Machine-learning estimates, not calculations

We ran surrogate r²SCAN+rVV10 on Cu₆Sn₅(100)/InS(100) (remark: this method failed a lab check: work of separation) and found that its work of separation is 0.56 J/m².